Estimated by a model fitted to DFT

| compound | space group | case | method | remark | result |
|---|---|---|---|---|---|
| HfO2 | Pca21 | As on O's site next to Sr on Hf's site | ML-DFT-HSE06 | shallow levels aren't counted | (3+/+) CTL above the VBM 2.13 eV |
| 4H-SiC | P63mc | In on C's site next to interstitial N | estimated DFT-HSE06 | shallow levels aren't counted | (+/0) CTL above the VBM 1.06 eV |
| diamond cubic Si | Fd-3m | vanadium (V, which isn't a vacancy) on Si's site next to interstitial F | surrogate DFT-HSE06 | shallow levels aren't counted | (+/0) CTL above the VBM 0.39 eV |
| β-Si3N4 | - | complex of a hydrogen interstitial and a substitutional sodium impurity at the silicon site | estimated DFT-HSE06 | shallow levels aren't counted | (+/0) CTL above the VBM 0.41 eV |
| wurtzite GaN | #186 | complex of a nickel interstitial and a substitutional arsenic impurity at the nitrogen site | ML-DFT-HSE06 | shallow levels aren't counted | (2+/+) CTL above the VBM 0.91 eV |
| zincblende GaAs | - | complex of a substitutional strontium impurity at the gallium site and a substitutional magnesium impurity at the gallium site | ML-predicted DFT-HSE06 | shallow levels aren't counted | (0/−) CTL above the VBM 0.28 eV |
| cassiterite (SnO2) | - | complex of a manganese interstitial and a substitutional nitrogen impurity at the oxygen site | ML-DFT-HSE06 | shallow levels aren't counted | (3+/2+) CTL above the VBM 1.16 eV |
| β-Ga2O3 | #12 | complex of a substitutional selenium impurity at the oxygen site and a substitutional iron impurity at the gallium site | estimated DFT-HSE06 | shallow levels aren't counted | (2+/0) CTL above the VBM 1.49 eV |
| theta-Al2O3 | - | complex of a substitutional phosphorus impurity at the aluminum site and a substitutional boron impurity at the aluminum site | ML-estimated DFT-HSE06 | shallow levels aren't counted | (2+/0) CTL above the VBM 4.25 eV |
| monoclinic ZrO2 | P21/c | Ba on Zr's site next to Hf on Zr's site | ML-predicted DFT-HSE06 | shallow levels aren't counted | (2+/+) CTL above the VBM 0.28 eV |
| 2H-AlN | - | complex of a substitutional lithium impurity at the aluminum site and a substitutional lanthanum impurity at the aluminum site | estimated DFT-HSE06 | shallow levels aren't counted | (+/0) CTL above the VBM 1.08 eV |
| HfZrO4 | #7 | complex of a substitutional scandium impurity at the zirconium site and a substitutional manganese impurity at the hafnium site, ordered alloy structure | estimated DFT-HSE06 | shallow levels aren't counted | (3−/4−) CTL above the VBM 4.97 eV |